Estimated by a model fitted to DFT

{"formula": "ferroelectric orthorhombic HfO₂", "case": "vanadium interstitial paired with the F interstitial", "xc": "ML-estimated HSE06", "complex binding energy for (Fᵢ-vanadiumᵢ)⁰ formed from Fᵢ⁻ + vanadiumᵢ⁺ (energy cost of separating the pair) [eV]": 0.44}
{"formula": "bixbyite In2O3", "case": "single Be interstitial and Te occupying one O site side by side", "xc": "ML-predicted HSE06", "remark": "shallow levels aren't counted", "energy of the +4/+2 transition above the valence band top [eV]": 0.75}
{"formula": "cubic InP", "sg": "F-43m", "case": "interstitial Cu atom paired with Ga at a site normally held by P at nearest-neighbour distance", "xc": "ML-estimated HSE06", "remark": "shallow levels aren't counted", "thermodynamic 0/-1 level above the valence band [eV]": 0.79}
{"formula": "wurtzite AlN", "sg": "P63mc", "case": "Sr-on-Al substitution and a single Al vacancy side by side", "xc": "surrogate HSE06", "defect-pair binding energy for Sr_Al(-1) + v_Al(-2) → Sr_Al–v_Al(-3) [eV]": 0.07}
{"formula": "zinc-blende SiGe", "sg": "F-43m", "case": "C on Si's site next to Zn on Si's site, an ordered alloy", "xc": "surrogate HSE06", "binding energy (positive if they attract) (C_Si(0) + Zn_Si(-1) → C_Si–Zn_Si(-1)) [eV]": 0.2}
{"formula": "wurtzite GaN", "sg": "P63mc", "case": "complex of a Na_Ga substitution and a C atom at an interstitial site", "xc": "ML-predicted HSE06", "remark": "shallow levels aren't counted", "transition level below conduction band (+2/+1) [eV]": 2.84}
{"formula": "alpha-Al2O3", "sg": "R-3c", "case": "S_O-Cu_i complex", "xc": "ML-HSE06", "binding energy (positive if they attract) (S_O(+2) + Cu_i(+2) → S_O–Cu_i(+4)) [eV]": -0.92}
{"formula": "TiN", "sg": "Fm-3m", "case": "B(N) diffusing via V(N), rock-salt", "xc": "ML-predicted r2SCAN", "diffusion barrier [eV]": 4.06}
{"formula": "A-La2O3", "case": "complex of Sn in place of one La atom and a vacant La site", "xc": "surrogate HSE06", "fixed-charge binding energy (q = +1) [eV]": 0.53}
{"formula": "diamond cubic Si", "sg": "Fd-3m", "case": "complex of a nickel atom at an interstitial site and an extra, interstitial oxygen atom", "xc": "ML-predicted HSE06", "binding energy of the 0 complex [eV]": 0.36}
{"formula": "2H-MoS2", "sg": "P63/mmc", "case": "vacancy on the S sublattice adjacent to N at an interstitial site", "xc": "ML-estimated HSE06", "remark": "shallow levels aren't counted", "transition level for 0/-1 relative to the VBM [eV]": 0.65}
{"formula": "beta-Si3N4", "case": "Al occupying one Si site and Sc substituting for Si on neighbouring sites", "xc": "ML-predicted HSE06", "remark": "shallow levels aren't counted", "ε(+1/0) above the valence band maximum [eV]": 0.03}
{"formula": "2H-WSe2", "sg": "P63/mmc", "case": "La in place of one W atom next to P replacing a Se atom", "xc": "estimated HSE06", "remark": "shallow levels aren't counted", "energy of the +1/0 transition below the conduction band bottom [eV]": 1.38}
{"formula": "rutile GeO2", "case": "As-on-O substitution with Sn on the Ge sublattice as its nearest neighbour", "xc": "estimated HSE06", "pair binding energy at total charge 0 [eV]": -0.07}
{"formula": "rock-salt MgO", "case": "Ga_O-Zr_Mg pair", "xc": "ML-HSE06", "binding energy (positive if they attract) (Ga_O(-1) + Zr_Mg(+2) → Ga_O–Zr_Mg(+1)) [eV]": 1.99}
{"formula": "zinc-blende AlAs", "case": "substitutional Se on the As sublattice beside Be replacing an Al atom", "xc": "ML-estimated HSE06", "charge-conserving binding energy for Be_Al(-1) + Se_As(+1) → Be_Al–Se_As(0) [eV]": 0.6}
{"formula": "InGaZnO₄ (IGZO)", "sg": "P2/m", "case": "defect pair of an interstitial vanadium atom and Si at the Ga position, atomically ordered alloy", "xc": "estimated HSE06", "complex binding energy for Si(Ga)⁺ + vanadiumᵢ⁺ ⇌ (Si(Ga)–vanadiumᵢ)²⁺ (energy released on pairing) [eV]": -0.14}
{"formula": "wurtzite ZnO", "case": "interstitial I atom, q = +1", "xc": "ML-estimated r2SCAN", "long-range migration barrier [eV]": 0.6}
{"formula": "3C-SiC", "case": "Cl on C's site next to P on Si's site", "xc": "ML-HSE06", "pair binding energy (Cl_C(+1) + P_Si(+1) + e⁻ → Cl_C–P_Si(+1)) [eV]": 0.79}
{"formula": "Ga2O3", "case": "Au atom at an interstitial site in charge state -1, β-phase", "xc": "estimated r2SCAN", "energy barrier for diffusion (excluding formation) [eV]": 0.77}
{"formula": "cuprite (Cu2O)", "case": "Zn atom occupying a Cu site beside B substituting for Cu", "xc": "ML-HSE06", "remark": "shallow levels aren't counted", "ε(+1/0) − E_V [eV]": 1.58}
{"formula": "tetragonal SrTiO3", "case": "F on O's site next to Ge on Sr's site", "xc": "surrogate HSE06", "fixed-charge binding energy (q = +3) [eV]": 0.08}
{"formula": "Y3Al5O12", "case": "+5 state of mobile interstitial Nb, garnet", "xc": "estimated HSE06", "migration barrier [eV]": 1.73}
{"formula": "CdTe", "case": "Sc on Cd moving with a neighbouring V_Cd with charge -1, zinc-blende", "xc": "ML-estimated r2SCAN", "migration barrier [eV]": 1.21}
{"formula": "low quartz (SiO2)", "case": "V_Si defect immediately neighbouring a single Cu interstitial", "xc": "ML-estimated HSE06", "binding energy (positive if they attract) (v_Si(-1) + Cu_i(+1) → v_Si–Cu_i(0)) [eV]": 4.48}
{"formula": "HfZrO4", "sg": "Pc", "case": "interstitial K next to interstitial O, an ordered alloy", "xc": "estimated HSE06", "binding energy (positive if they attract) (K_i(+1) + O_i(0) → K_i–O_i(+1)) [eV]": 0.23}
{"formula": "tungstenite (WS2)", "sg": "P63/mmc", "case": "Cu occupying one W site paired with the Se_S substitutional defect at nearest-neighbour distance", "xc": "surrogate HSE06", "binding energy of the pair in charge state -3 [eV]": -0.06}
{"formula": "anatase (TiO2)", "case": "nearest-neighbour configuration of K at an interstitial site and the O vacancy", "xc": "ML-estimated HSE06", "binding energy (positive if they attract) (between neutral defects) [eV]": -0.1}
{"formula": "fluorite CaF2", "case": "I on F's site next to interstitial Cr", "xc": "ML-HSE06", "equilibrium binding energy at mid-gap [eV]": 0.51}
{"formula": "monoclinic ZrO2", "case": "nearest-neighbor pair of nitrogen in place of one oxygen atom and barium in place of one zirconium atom", "xc": "ML-HSE06", "pair binding energy (Ba_Zr(0) + N_O(+2) → Ba_Zr–N_O(+2)) [eV]": 2.72}
{"formula": "zircon, ZrSiO4", "case": "S(O) diffusing via V(O) [+2]", "xc": "estimated r2SCAN", "migration barrier [eV]": 2.36}
{"formula": "zinc-blende ZnSe", "sg": "F-43m", "case": "Ni on Zn's site next to W on Zn's site", "xc": "ML-predicted HSE06", "energy released by the reaction Ni_Zn(0) + W_Zn(+2) → Ni_Zn–W_Zn(+2) [eV]": 0.03}